Surrogate-model predictions for known or invented materials (not simulated directly):

We ran ML-r2SCAN on trigonal Zr6ThN2 (P-31m) and found that its RMS Fermi velocity is 2.65 ×10⁵ m/s.

We ran ML-r2SCAN on Cu2C (C2) and found that its total DOS at the Fermi energy is 0.238 per eV per atom.